A fitted model's guesses for known or invented materials (not simulated directly)

We ran ML-r²SCAN on InCu$_{2}$Y$_{2}$ [Immm] and found that its ε$_{2}$ at 633 nm is 12.8.

When ordered ZnSe$_{0.5}$S$_{0.5}$ [P$\bar{4}$m2] (at 300 K) is calculated with ML-r²SCAN, the median mean free path of heat carriers is 254 nm.